Learned estimates of DFT results for real and hypothetical materials (not first-principles results).

According to ML-r2SCAN meta-GGA, a (211) slab of CaC6 (Pm-3m, #221) has an E_vac − EF of 3.51 eV.
At the ML-r2SCAN meta-GGA level, Y2MnSe4 (Fd-3m, #227) shows an ion-clamped dielectric constant of 6.24.
According to ML-r2SCAN meta-GGA, Ba5PdAu (C2/c, #15) has a formation energy from the elements of -0.40 eV/atom.
According to ML-r2SCAN meta-GGA, La2Pt3Al6 (P-3m1, #164) has a predicted band gap of 0.00 eV.
According to ML-r²SCAN+rVV10, Hg3SbI3 (Pc) has a bulk elastic modulus of 15.6 GPa.
According to ML-r2SCAN meta-GGA, the interface between Pt3Mg and Al2O3, interfacial oxygen 2 nm⁻² (remark: a learned potential made the glass) has an unrelaxed work of adhesion of 2.31 J/m2.
According to ML-r²SCAN+rVV10, a (102) slab of CdBe3Te4 (I-42m, #121) (from the bulk band edges) has an ionization potential (IP) of 5.42 eV.
At the ML-r2SCAN meta-GGA level, the dilute limit of Ni doping in fcc Cu shows a solution energy E_sol (elemental solute reference) of 0.08 eV.
At the ML-r²SCAN+U level, the Ni–Al exchange defect in Mn3AlNiAsO8 (Cm, #8) (charge: 0) shows an energy required to interchange two atoms on nearby lattice sites of 0.17 eV.
At the ML-DFT (PBEsol) level, the (122) surface of Hf6CoPt2 (Amm2) shows an E_vac − EF of 4.01 eV.
At the ML-r2SCAN meta-GGA level, AlCd16Ga7Cu8Se4S28 (Pnma, #62) (T/K = 300) shows a lattice contribution to thermal conductivity in the isotopically pure limit of 1.68 W/(m K).
At the ML-r²SCAN+rVV10 level, LiBe4P3 (Cmcm, #63) (T/K = 300) shows a lattice contribution to thermal conductivity in the isotopically pure limit of 11.2 W/(m K).
According to ML-r²SCAN+rVV10 with HSE06 band edges, a Sc-on-Cd substitution in ordered Zn0.2Cd0.8S (I-4, #82) (remark: further charges may be stable) has a charge-state transition level (+/0) referenced to the VBM of 2.28 eV.
At the ML-HSE06 on a learned potential's paths level, In migration by the vacancy mechanism in Ca3In3RhO12 (R-3) (charge: 3, path: the easiest) shows an E_mig of 1.59 eV.
According to ML-HSE06 hybrid DFT, RbSbB2O6 (Cc, #9) has an ion-clamped dielectric constant of 2.71.
At the ML-DFT (PBEsol) level, Pd6PtAg5 (Immm) shows a shear modulus G of 47.6 GPa.
According to ML-BEEF-vdW, on RPBE's structures, a (011) slab of Y2Ir2Zn (Immm, #71) has a CO adsorption energy (BEEF-vdW) of -1.97 eV.
At the ML-r2SCAN meta-GGA level, Mg4Zn12TeSe15 (Cm, #8) shows a bulk elastic modulus of 58 GPa.
At the ML-r2SCAN meta-GGA level, the (11-20) surface of LaYO3 (P63cm) shows an ionization potential (IP) of 5.15 eV.
At the ML-r2SCAN meta-GGA level, ScAu5S4 (P3, #143) shows a predicted band gap of 1.16 eV.
At the ML-r2SCAN meta-GGA level, LiNdBe2F8 (P2_1, #4) shows an electron effective mass of 3.7 mₑ.
At the ML-HSE06 hybrid DFT level, antisite In on the vanadium sublattice in InVO4 (I4_1/amd, #141) (remark: further charges may be stable) shows a charge-state transition level (+/0) referenced to the VBM of 1.47 eV.
According to ML-HSE06+SOC, ZnSe/In0.8125Al0.0625Ga0.125As on CdS0.75Se0.25(001) (remark: this method failed a lab check) has a valence band offset of ZnSe with respect to In0.8125Al0.0625Ga0.125As of -0.72 eV.
At the ML-r2SCAN meta-GGA level, a Pd3Sn/AlAs(001) stack shows an interfacial energy σ of 0.54 J/m2.
At the ML-r²SCAN+rVV10 level, amorphous Sb23Se34In23Te20 (remark: a learned potential made the glass) shows an elastic modulus of 26.5 GPa.
At the ML-r²SCAN+rVV10 on a learned potential's paths level, S vacancy migration in Yb2GeS4 (P2_1/c, #14) (path: the easiest) shows an E_mig of 0.73 eV.
At the ML-r2SCAN meta-GGA level, Ba2Li3Mg6PN8 (P-3m1) shows a shear modulus G of 72 GPa.
According to ML-r2SCAN meta-GGA, Mn5Co3Sn5Ir5Rh2 (P4/mmm) has a bulk elastic modulus of 191 GPa.
According to ML-r²SCAN+rVV10, Co3In3P4 (Fm-3m) has a predicted band gap of 0.00 eV.
According to ML-r2SCAN meta-GGA, a neutral vacant O site in Ba7Os8O24 (I4/mmm, #139) (oxygen chemical potential at its upper limit) has an E_f of 3.51 eV.
According to ML-HSE06 hybrid DFT, Zr5CAs5 (C2/m, #12) has a predicted band gap of 0.00 eV.
According to ML-r2SCAN meta-GGA, NaScO2 (I4_1/amd, #141) has a directionally averaged lattice thermal conductivity κl at 300 K for a monoisotopic composition (Peierls–Boltzmann equation, r2SCAN) of 9.8 W/(m K).